Calculated results with some random noise added

{"compound": "GaN", "space_group": "P63mc", "system": "diffusing Si interstitials in the +2 charge state, wurtzite", "method": "approximate r2SCAN", "remark": "In r2SCAN a form with the displaced host atom further from the guest, or the host further rearranged, lies up to 0.3 eV below the lowest compact form", "migration barrier (within the (0 0 1) plane) [eV]": 1.48}
{"compound": "hexagonal La2O3", "space_group": "P-3m1", "system": "interstitial H next to interstitial O", "method": "approximate HSE06", "binding energy (positive if they attract) (H_i(+1) + O_i(+1) → H_i–O_i(+2)) [eV]": -0.76}